{"formula": "LaGa2O4Br", "sg": "P-1", "xc": "ML-DFT-r2SCAN", "high-frequency relative permittivity": 3.84}
{"formula": "RbBaTiNbO6", "sg": "R3m", "xc": "ML-DFT-r2SCAN", "high-frequency relative permittivity": 5.16}
{"formula": "copper manganese gallium sulfide (CuMnGaS4)", "sg": "P4122", "xc": "ML-r²SCAN and r²SCAN+rVV10", "high-frequency relative permittivity": 14.8}
{"formula": "Zn2B2O5", "sg": "P-1", "xc": "ML-DFT-r2SCAN", "high-frequency relative permittivity": 3.03}
{"formula": "ordered CsBa0.5Sr0.5TaS4", "sg": "Pna21", "xc": "ML-DFT-HSE06", "high-frequency relative permittivity": 4.08}
{"formula": "YSe6F2", "sg": "P-1", "xc": "ML-DFT-HSE06", "high-frequency relative permittivity": 5.97}
{"formula": "Sr2Ca2GeTe2", "sg": "Fdd2", "xc": "ML-r²SCAN and r²SCAN+rVV10", "high-frequency relative permittivity": 8.2}
{"formula": "magnesium niobium silver telluride (MgNb3Ag9Te13)", "sg": "C2/m", "xc": "ML-r²SCAN and r²SCAN+rVV10", "high-frequency relative permittivity": 7.96}
{"formula": "Ba7NbSi2N9", "sg": "P21/m", "xc": "ML-DFT-r2SCAN", "high-frequency relative permittivity": 5.75}
{"formula": "lead lutetium tantalum oxide (Pb2LuTaO6)", "sg": "P21/c", "xc": "ML-DFT-HSE06", "high-frequency relative permittivity": 5.41}
{"formula": "thallium barium bismuth oxide (TlBa2BiO6)", "sg": "P21/c", "xc": "ML-DFT-r2SCAN", "high-frequency dielectric constant ε_∞ (r2SCAN)": 6.26}
{"formula": "barium hafnium lead oxide (BaHf4Pb3O16)", "sg": "I41/amd", "xc": "ML-r²SCAN and HSE06", "high-frequency relative permittivity": 4.75}